{"formula": "1L-h-BN/Ni(100) interface", "xc": "ML-r2SCAN+rVV10", "ideal work of separation (unrelaxed) [J/m2]": 0.83}
{"formula": "In12Cu4MoO19", "sg": "P-1", "case": "(104) surface", "xc": "ML-r2SCAN meta-GGA", "NH3 adsorption energy (r2SCAN) [eV]": -1.14}
{"formula": "CaLi4P2", "sg": "R-3m", "case": "interstitial Ca, optimal growth conditions for forming the defect", "xc": "ML-r2SCAN with HSE06 band edges", "remark": "further charges may be stable", "formation energy with the Fermi level at midgap [eV]": 1.67}
{"formula": "AlGaAs (Al fraction 0.8125)/In0.25Al0.5Ga0.25P on CdSe(001)", "xc": "ML-HSE06+SOC", "remark": "this method failed a lab check", "conduction-band edge of In0.25Al0.5Ga0.25P above that of Al0.8125Ga0.1875As [eV]": -0.14}
{"formula": "La0.5Bi0.5YO3/SrTiO3 on LaInO3(001)", "xc": "an ML model of a dielectric-dependent hybrid+SOC", "remark": "this method failed a lab check", "conduction-band edge of SrTiO3 above that of La0.5Bi0.5YO3 [eV]": -1.32}
{"formula": "BaSe2", "sg": "C2/c", "case": "N on Se's site", "xc": "ML-r2SCAN+rVV10 with HSE06 band edges", "remark": "further charges may be stable", "donor level (0/+) above E_v [eV]": 0.60}
{"formula": "GeWO4", "sg": "P21/c", "case": "(11-1) surface", "xc": "ML-r2SCAN+U", "E_surf [J/m2]": 0.70}
{"formula": "Bi2O8SSi", "sg": "P-1", "xc": "ML-r2SCAN+rVV10", "remark": "without LO-TO splitting", "ω_max(Γ) [cm⁻¹]": 1083}